Estimated by a model fitted to DFT

Formula	Case	Method	Energy lowering upon pairing, O_Hf(-4) + O_i(-2) → O_Hf–O_i(-6) [eV]
monoclinic HfO2	O at an interstitial site in the first coordination shell of O occupying one Hf site	ML-estimated HSE06	-0.33